Approximate values from a learned model for materials that may not exist (not simulated directly).

1. La3Mn4Sn4 in Immm, (011) surface: ML-RPBE adsorption energy of N by RPBE -0.16 eV